compound, symmetry, theory, shear modulus G [GPa]
Tb(NO3)3, "P21/c, No. 14", ML-r2SCAN+rVV10, 15.7
Ir2PtAs4, "Cmmm, No. 65", ML-DFT (r2SCAN), 73
Ta3Mo12Co, "Pm-3m, No. 221", ML-DFT (r2SCAN), 113
AgMgLaSe4, "Imma, No. 74", ML-r2SCAN+rVV10, 11.3